1. TmAgSe2 (space group #19), Zr_Tm center: ML-r2SCAN with HSE06 band edges (remark: further charges may be stable; 4f levels left out) (0/-) charge transition level below the CBM 0.1 eV
2. Nb3Fe4Co2SnN3O (space group #31): ML-r2SCAN ρλ along the worst axis 95 ×10⁻¹⁶ Ω m²